Surrogate-model predictions for real and hypothetical materials.

Calculations on YMg2AsP (P4/nmm) with ML-r²SCAN yield a least unscreened plasma energy over polarisations of 0.92 eV. With ML-r²SCAN, we obtain for NbRhPt2 (I4/mmm, No. 139) a least unscreened plasma energy over polarisations of 3.80 eV. With ML-r²SCAN, we obtain for GaZn3 (Pmmn, No. 59) a least unscreened plasma energy over polarisations of 7.61 eV. With ML-r²SCAN, we obtain for La2Ir3 (Cmce, No. 64) a least unscreened plasma energy over polarisations of 1.85 eV. With ML-r²SCAN, we obtain for Mg7VFe2 (C2/m, No. 12) a least unscreened plasma energy over polarisations of 2.46 eV. Calculations on CaMg2Pd2P2 (R-3m) with ML-r²SCAN yield a least unscreened plasma energy over polarisations of 2.59 eV. Calculations on Pd3Pt2Zn3 (Immm, No. 71) with ML-r²SCAN yield a least unscreened plasma energy over polarisations of 4.65 eV. Calculations on Ca2Pt4InSn3 (P-4m2, No. 115) with ML-r²SCAN yield a least unscreened plasma energy over polarisations of 3.26 eV.